Surrogate-model predictions

Be(0001)/Y$_2$O$_3$(110) interface; ML-r2SCAN+rVV10 (remark: this method failed a lab check: a work of adhesion's change between two substrates); ideal work of separation (W$_{sep}$): 1.52 J m-2
Pm-3m ScAl3(110) on R-3m NaYS2(10-14); ML-r2SCAN+rVV10 (remark: this method failed a lab check: work of separation); separation work: 0.99 J m-2
fcc Cu(100) on hexagonal Ti$_2$InN(10-10); ML-r2SCAN+rVV10; separation work: 1.88 J m-2
hexagonal Be(0001) on α-V$_3$S(110); ML-r2SCAN+rVV10; separation work: 3 J m-2
tetragonal Mn$_2$Au(001) on Cu3Au-type NbIr$_3$(110); ML-r2SCAN+rVV10; separation work: 4.8 J m-2
tetragonal ScVO$_4$(100) on cubic CaF$_2$(111); ML-r2SCAN+rVV10; separation work: 0.81 J m-2
hexagonal Sr(10-10) on CuAu-type NbIr(100); ML-r2SCAN+rVV10; separation work: 2.92 J m-2
tetragonal RbAlF$_4$(100) on hexagonal AlN(10-10); ML-r2SCAN+rVV10; separation work: 1.24 J m-2
hexagonal Ho(0001) on orthorhombic IrSi(101); ML-r2SCAN+rVV10; separation work: 3.71 J m-2
Cc Cu2SiS3(010) on Pa-3 ZnSe2(110); ML-r2SCAN+rVV10; separation work: 0.64 J m-2
TiAl(101)/Ta-terminated Ta$_2$N(0001) interface; ML-r2SCAN+rVV10 (remark: this method has passed no lab check, and failed one on pairs that react); ideal work of separation (W$_{sep}$): 4.79 J m-2
W(110)/ZrSiO$_4$(101) interface; ML-r2SCAN+rVV10 (remark: this method failed a lab check: a work of adhesion's change between two substrates); ideal work of separation (W$_{sep}$): 1.66 J m-2
tetragonal Sn(110) on tetragonal Ba$_2$SnO$_4$(001); ML-r2SCAN+rVV10 (remark: this method failed a lab check: work of separation); separation work: 0.66 J m-2
cubic ZnS(110) on cubic AlP(100); ML-r2SCAN+rVV10; separation work: 0.93 J m-2
B32 LiGa(111) on tetragonal NbPd$_3$(101); ML-r2SCAN+rVV10; separation work: 2.71 J m-2
cubic MgPd(100) on B2 TmTl(111); ML-r2SCAN+rVV10; separation work: 2.75 J m-2
Pm-3m HoTl(100) on F-43m AlP(100); ML-r2SCAN+rVV10 (remark: this method failed a lab check: work of separation); separation work: 2.73 J m-2
Fm-3m Rh(111) on P4132 Mo3Al2C(100); ML-r2SCAN+rVV10; separation work: 4.87 J m-2
Re(0001)/NbB(111) interface; ML-r2SCAN+rVV10 (remark: this method has passed no lab check, and failed one on pairs that react); ideal work of separation (W$_{sep}$): 5.1 J m-2
trigonal Ta$_2$C(0001) on β-MoTe$_2$(001); ML-r2SCAN+rVV10; separation work: 1.91 J m-2
hexagonal Ti(0001) on cubic ZnSe(111)A; ML-r2SCAN+rVV10 (remark: this method failed a lab check: work of separation); separation work: 2.35 J m-2
Pd(111)/SrVO$_3$(110) interface; ML-r2SCAN+rVV10 (remark: this method has passed no lab check, and failed one on pairs that react); ideal work of separation (W$_{sep}$): 1.3 J m-2
Ag(001)/HfSi(210) interface; ML-r2SCAN+rVV10 (remark: this method has passed no lab check, and failed one on pairs that react); ideal work of separation (W$_{sep}$): 2.22 J m-2
cubic SiC$_2$N$_4$(100) on tetragonal PrOI(001); ML-r2SCAN+rVV10; separation work: 0.32 J m-2
orthorhombic Ta$_5$B$_6$(010) on orthorhombic Ca$_3$SiO(001); ML-r2SCAN+rVV10 (remark: this method failed a lab check: work of separation); separation work: 1.76 J m-2
tetragonal WSi$_2$(101) on trigonal HfS$_2$(0001); ML-r2SCAN+rVV10 (remark: this method failed a lab check: work of separation); separation work: 0.44 J m-2
P63/mmc Nb2GaC(10-10) on Amm2 La4O4Se3(110); ML-r2SCAN+rVV10 (remark: this method failed a lab check: work of separation); separation work: 1.47 J m-2
monoclinic XeF$_3$(11-1) on cubic BaSnO$_3$(100); ML-r2SCAN+rVV10; separation work: 0.72 J m-2
Rh(001)/MoSi$_2$(001) interface; ML-r2SCAN+rVV10 (remark: this method has passed no lab check, and failed one on pairs that react); ideal work of separation (W$_{sep}$): 5.53 J m-2
hexagonal Nb$_3$Se$_4$(10-10) on tetragonal NbP(101); ML-r2SCAN+rVV10; separation work: 1.62 J m-2
hexagonal Mo$_2$GaC(10-10) on tetragonal Ba$_2$PbO$_4$(110); ML-r2SCAN+rVV10 (remark: this method failed a lab check: work of separation); separation work: 1.85 J m-2
P21/c GeS2(001) on P63/mmc CaIn2P2(0001); ML-r2SCAN+rVV10; separation work: 0.54 J m-2